| compound | space group | system | functional | remark | result |
|---|---|---|---|---|---|
| Co₃Nb in contact with HfO₂ | - | - | ML-r2SCAN | a learned potential made the glass; this method failed a lab check | Φm,eff 4.1 eV |
| triclinic N₁₁H₁₄OSe | P1̄, #2 | - | ML-r2SCAN+rVV10 | - | valence-band hole effective mass 12 m₀ |
| amorphous SiO₂/HfO₂ with a mixed-oxide dipole layer (50% C, 50% Mg) | - | - | ML-r2SCAN | a learned potential made the glass; this method failed a lab check; the HfO2 is largely crystalline | change in threshold voltage -0.43 V |
| rhombohedral YAg₃SnSeS₄ | R3̄, #148 | T = 300 K | ML-r2SCAN | - | lattice contribution to thermal conductivity in the isotopically pure limit 0.6 W/m·K |
| C20H18OS | P21 | - | an ML model of an optimally tuned hybrid with spin-orbit coupling | - | predicted band gap Eg 4.8 eV |
| AlAs0.875P0.125/InAs0.625P0.375 on GaAs(110) | - | - | ML-HSE06+SOC | this method failed a lab check | valence-band offset (AlAs₀.₈₇₅P₀.₁₂₅ minus InAs₀.₆₂₅P₀.₃₇₅) -0.8 eV |
| BeSiO3 | Cc | - | ML-r2SCAN | - | clamped-ion permittivity ε∞ computed with the r2SCAN functional 2.5 |
| trigonal NbV₂Se₂S₄ | P3m1, #156 | (0001) facet | ML-r2SCAN+rVV10 | - | WF 5.9 eV |
| SrPb2NdGaGe3O12 | P21 | - | ML-r2SCAN | - | heat of formation -2.2 eV atom⁻¹ |
| Au₂O₃(110) deposited on CuInTe₂(001) | - | - | ML-r2SCAN+rVV10 with HSE06 band edges | - | valence-band offset (Au₂O₃ minus CuInTe₂) -1.1 eV |
| orthorhombic La₅Au₄Ge | Immm, #71 | neutral missing La atom (v_La), La-rich conditions | ML-r2SCAN | - | defect formation enthalpy ΔHf 2.1 eV |
| amorphous SiO₂/HfO₂ with a mixed-oxide dipole layer (50% Ac, 50% Y) | - | - | ML-r2SCAN | a learned potential made the glass; this method failed a lab check; the HfO2 is largely crystalline | change in threshold voltage -0.52 V |
| Sc3Al3FeCo6 | Cmcm | (151) surface | ML-r2SCAN | - | WF 4.0 eV |
| cubic V₂MnNi | Fm3̄m, #225 | (110) facet | an ML model of the study of adsorption in HSE06 (starting from r2SCAN's structures) | - | adsorption energy E_ads of H at the HSE06 level -1.0 eV |
| crystalline AlTa in contact with SiO₂ | - | - | ML-r2SCAN | a learned potential made the glass; this method failed a lab check | Φm,eff 4.0 eV |
| tetragonal Sc₂PtN₅B₂ | P4/mbm, #127 | (211) facet | ML-r2SCAN | - | surface energy per unit area 1.2 J/m2 |
| orthorhombic Ca₄AuSbO₈ | Cmmm, #65 | (110) facet, from the bulk band edges | ML-r2SCAN+U | - | ionization energy 4.5 eV |
| rhombohedral Bi₃ErTe₆ | R3̄m, #166 | N atom occupying a Te lattice site (N_Te), optimal growth conditions for forming the defect | ML-r2SCAN+rVV10 with HSE06 band edges | further charges may be stable | formation energy with the Fermi level at midgap 2.7 eV |
| orthorhombic Sr₃WTe₅ | Pmmm, #47 | (031) facet | ML-r2SCAN | - | WF 4.0 eV |
| orthorhombic SrAlF₅ | P2₁2₁2₁, #19 | - | ML-r2SCAN | - | predicted band gap Eg 7.7 eV |
| orthorhombic C₁₂H₈P₂O | Ccc2, #37 | - | ML-HSE06 | - | predicted band gap Eg 3.9 eV |
| orthorhombic Co₅TeS₄ | Cmc2₁, #36 | - | ML-r2SCAN | - | shear elastic modulus 31 GPa |
| monolayer WSSe (S side down) on Ir(110) | - | - | ML-r2SCAN+rVV10 | - | Wad (unrelaxed) 1.7 J/m2 |
| monoclinic Sc₃ZnSb₂ | C2/m, #12 | - | ML-r2SCAN | - | compression modulus 72 GPa |